| compound | space group | system | method | remark | result |
|---|---|---|---|---|---|
| SrAg4Au | F-43m | (110) face | ML-r2SCAN | - | specific surface energy 0.82 J/m^2 |
| Hf2ON2 | C2/m | Cu_i | an ML model of the study of a defect (r2SCAN, against HSE06's band edges) | further charges may be stable | ΔH_f of the defect at E_F = E_VBM + E_g/2 in its most favorable growth limit 1.91 eV |
| TiNb5In2C5 | P-42m | neutral V_Ti, titanium-rich environment | ML-r2SCAN | - | energy of formation 4.73 eV |
| CdPt3O6 | C2/m | - | ML-r2SCAN | - | shear modulus of elasticity 48.2 GPa |
| BaCo2As2 | I4/mmm | neutral V_Co, cobalt-rich environment | ML-r2SCAN | - | energy of formation 0.42 eV |
| NaBaGeTaO6 | F-43m | - | ML-r2SCAN | - | estimated VBM–CBM gap 4.10 eV |
| Chevrel phase InMo6S8 | - | - | ML-r2SCAN | - | plasma frequency 1.54 eV |
| W5Si3 on Si(110), with segregated Pt | - | - | ML-r2SCAN with HSE06 band edges | this method failed a lab check | n-type Schottky barrier height 0.71 eV |
| H2O | Pbcm | - | ML-r2SCAN+rVV10 | - | hole mass 3.7 m0 |
| ordered LuI2.5Cl0.5 | F222 | (100) face | ML-r2SCAN | - | ionization energy 6.79 eV |
| Y6Rh5Cu | Cmmm | (041) surface | ML-r2SCAN | - | specific surface energy 1.36 J/m^2 |
| La3Ta2As2N4 | I4/mmm | (001) face | ML-RPBE | - | DFT (RPBE) adsorption energy for Cl* -0.36 eV |
| Ti2AlN on CdSe(000-1) | - | - | ML-r2SCAN | - | interface energy E_int -1.38 J/m^2 |
| Ce3O4Br | P42/mnm | - | ML-r2SCAN+U | - | hole mass 26.9 m0 |
| Li6Ca2Ta2Ir2O13 | P-1 | at T = 300 K | ML-r2SCAN | - | lattice thermal conductivity without isotope scattering 3.4 W/m·K |
| Im-3m Fe(110)/Pm-3m Sr3BiN(110) Schottky contact | - | - | ML-r2SCAN+rVV10 with HSE06 band edges | this method failed a lab check | n-type Schottky barrier height 0.68 eV |